Approximate values from a learned model (not calculations):

CsNaMoO4·2H2O(010) slab [No. 19]
functional: ML-r2SCAN
surface energy per unit area: 0.2 J m⁻²